Surrogate-model predictions

crystal; space group; case; theory; remark; result
zinc-blende BN; -; Fe(i)–Ni(i) complex; ML-predicted HSE06; shallow levels aren't counted; transition level below conduction band (+1/0) 1.88 eV
sapphire (Al2O3); -; B(Al)–Sb(Al) complex; estimated HSE06; shallow levels aren't counted; transition level below conduction band (+2/0) 3.61 eV
monoclinic HfO2; P21/c; Be on Hf's site next to Sc on Hf's site; estimated HSE06; shallow levels aren't counted; transition level below conduction band (-1/-3) 3.88 eV
hexagonal La2O3; -; Li(La)–V(O) complex; ML-predicted HSE06; shallow levels aren't counted; transition level below conduction band (0/-1) 1.09 eV
wurtzite AlN; P63mc; O(N)–Re(Al) complex; estimated HSE06; shallow levels aren't counted; transition level below conduction band (+2/+1) 3.22 eV
HfZrO4; Pc; Mg(Hf)–S(O) complex, an ordered alloy; surrogate HSE06; shallow levels aren't counted; transition level below conduction band (+2/0) 3.35 eV
sinoite (Si2N2O); -; V(Si)–O(i) complex; estimated HSE06; shallow levels aren't counted; transition level below conduction band (-1/-2) 3.54 eV
tetragonal rutile SnO2; -; Ca(Sn)–In(Sn) complex; ML-predicted HSE06; shallow levels aren't counted; transition level below conduction band (0/-1) 1.87 eV
C; Fd-3m; Sb(C)–Be(i) complex; surrogate HSE06; shallow levels aren't counted; transition level below conduction band (+1/-1) 0.18 eV
monoclinic ZrO2; P21/c; Mg(Zr)–V(Zr) complex; ML-predicted HSE06; shallow levels aren't counted; transition level below conduction band (0/-2) 3.58 eV